{"formula": "a-In2O3 on SiGe", "xc": "ML-r2SCAN with hybrid band edges", "remark": "a learned potential made the glass; this method failed a lab check", "electron barrier [eV]": -1.35}
{"formula": "Y-Sc-Tl-Au compound Y7Sc2Tl3Au6", "sg": "Pnma", "case": "(001)-oriented surface", "xc": "an ML model of the study of adsorption in HSE06 (starting from r2SCAN's structures)", "adsorption energy of H by HSE06 [eV]": -0.78}
{"formula": "Y4Rh3Au", "sg": "P4/mmm", "xc": "ML-r2SCAN", "plasma frequency [eV]": 5.03}
{"formula": "Cs2SnTe4", "sg": "P21/m", "xc": "ML-r2SCAN", "electronic permittivity by r2SCAN": 6.67}
{"formula": "CaAlGaSnP4", "sg": "I-4", "xc": "ML-HSE06", "predicted band gap [eV]": 1.87}
{"formula": "monolayer MoTe2 in contact with WSi2(110)", "xc": "ML-r2SCAN+rVV10 with HSE06 band edges", "remark": "this method failed a lab check", "electron barrier [eV]": 0.55}
{"formula": "niobium tin antimonide NbSnSb", "sg": "Fddd", "xc": "ML-r2SCAN", "bulk modulus [GPa]": 113}
{"formula": "NiSb2 on H-terminated diamond(001)", "xc": "ML-r2SCAN", "interface energy [J/m²]": 0.85}
{"formula": "La", "sg": "P63/mmc", "case": "dilute In solute", "xc": "ML-r2SCAN", "heat of solution from its element [eV]": -1.21}
{"formula": "a-Fe80B11Si9", "xc": "ML-r2SCAN", "remark": "a learned potential made the glass", "density [g/cm³]": 7.19}
{"formula": "Pd6In2P", "sg": "P-62m", "case": "(21-31) surface", "xc": "ML-r2SCAN", "work function [eV]": 4.63}
{"formula": "yttrium iridium germanide Y4IrGe8", "sg": "Pmm2", "xc": "ML-r2SCAN", "energy of formation [eV per atom]": -0.68}
{"formula": "magnesium titanium nitride MgTiN2", "sg": "R-3m", "case": "neutral missing nitrogen atom, N-rich", "xc": "ML-r2SCAN", "defect formation energy [eV]": 2.56}
{"formula": "crystalline Rh3Si–a-Al2O3 interface", "xc": "ML-r2SCAN", "remark": "a learned potential made the glass", "unrelaxed work of separation [J/m²]": 1.26}
{"formula": "PtO(SO4)", "sg": "P-1", "xc": "ML-r2SCAN+rVV10", "hole mass [m_e]": 1.90}
{"formula": "junction between AlxGa1−xN (x = 0.6875) and InxAl1−xN (x = 0.25) on a (0001) In0.125Al0.875N substrate", "xc": "ML-HSE06 with spin–orbit coupling", "remark": "this method failed a lab check", "hole barrier from the first layer into the second [eV]": -0.31}
{"formula": "Ni(111) on Mo2B(101) (CuAl2 structure)", "xc": "ML-r2SCAN+rVV10", "remark": "this method failed a lab check", "work of separation [J/m²]": 4.70}
{"formula": "gallium oxide Ga2O3", "sg": "C2/m", "case": "nitrogen substituting for oxygen, in the growth that favours it most", "xc": "ML-r2SCAN with HSE06 band edges", "remark": "further charges may be stable", "formation energy with Fermi level in mid gap [eV]": 2.01}
{"formula": "monolayer MoSi2N4 in contact with Cd(10-10)", "xc": "ML-r2SCAN+rVV10 with HSE06 band edges", "remark": "this method failed a lab check", "electron barrier [eV]": 0.32}
{"formula": "HoIrSi2", "sg": "Cmcm", "case": "(110) surface", "xc": "ML-r2SCAN", "work function [eV]": 3.46}
{"formula": "MgCr2C", "sg": "P63/mmc", "xc": "ML-r2SCAN", "mean linear thermal expansion at 300 K [ppm/K]": 10.7}
{"formula": "monolayer SnO in contact with RuAl(110)", "xc": "ML-r2SCAN+rVV10", "unrelaxed work of separation [J/m²]": 2.01}
{"formula": "molybdenum telluride Mo4Te3", "sg": "Cccm", "xc": "ML-r2SCAN", "plasma frequency [eV]": 2.09}
{"formula": "P-3m1 Ge2Sb2Te5(0001) on P63/mmc K3Bi(0001)", "xc": "ML-r2SCAN+rVV10 with HSE06 band edges", "valence offset (film less substrate) [eV]": -0.29}